1. tetragonal Sr2Ag3In4Sn in P-4m2: ML-r²SCAN wavelength (dip in reflectance) 492 nm
2. tetragonal Zr4MoIr3 in I4/mmm: ML-r²SCAN interband ε2 (3 eV) 18.6
3. B5H5P3OS in P21/c: ML-r2SCAN+rVV10 shifted to the HSE06 gap onset of direct absorption at 10 per μm 4.54 eV
4. orthorhombic MnCoC in P212121: ML-r²SCAN magnetisation 1.365 T
5. Ba2IrInP2 in P-6m2: ML-r2SCAN+rVV10 lowest plasmon 11.6 eV
6. cubic RuIn6 in Fm-3m: ML-r²SCAN elastic constant (C44) 24.3 GPa
7. cubic Laves phase PrPt2 (111) deposited on fcc copper (111): ML-r2SCAN+rVV10 contact potential -0.92 eV
8. ScV4Mn5 in P4/mmm, (210) surface: ML-r²SCAN tensile surface stress averaged over directions 0.41 N/m
9. CdYSe2F in P4/nmm: ML-r2SCAN shifted to the HSE06 gap efficiency of an ideal solar cell 0.5 μm thick by direct absorption 13.9 %
10. trigonal MgGaAu2Zn2 in P-3m1: ML-r²SCAN cohesive energy with spin-orbit coupling 2.70 eV/atom
11. rhombohedral CaZnTi2O6 in R3, 300 K: ML-r²SCAN tunnelling percent of conductivity 14.8
12. hexagonal CsAs3O6(TeO3)2 in P63: ML-r²SCAN elastic constant (C33) 65 GPa
13. tetragonal Sr2PdRh3Ga4 in P-4m2: ML-r²SCAN absorption of a small sphere in water (400 to 700 nm) 22.9 μm²/μm³
14. film of tin (100) on boron arsenide (110): ML-r2SCAN+rVV10 spacing 2.27 Å
15. monoclinic Mn2Zn3Sn3Hg4S12 in C2/m, 300 K: ML-r²SCAN lattice thermal conductivity in 100 nm grains 0.62 W/(m K)
16. TiNb2RuO6 in Cc: ML-r2SCAN+U mean phonon frequency 358 cm-1